Surrogate-model predictions

| Crystal | Functional | Ideal work of separation (W_sep) [J m⁻²] |
|---|---|---|
| LaSe(100) grown on TaGe2(0001) | ML-predicted r2SCAN+rVV10 | 1.94 |
| orthorhombic SrZrO3(001) grown on LiCoO2(10-14) | ML-predicted r2SCAN+rVV10 | 1.28 |
| CuAlTe2(110) grown on InGaAs2(112) [zincblende (110)] | ML-predicted r2SCAN+rVV10 | 1.23 |
| BeTe(111)B grown on YSF(0001) | ML-predicted r2SCAN+rVV10 | 0.95 |